Learned estimates of DFT results for materials that may not exist (not calculations)

1. NiP/Si(110) stack, with Er segregated at the interface: ML-r2SCAN with HSE06 band edges (remark: this method failed a lab check; 4f levels left out) electron barrier 0.34 eV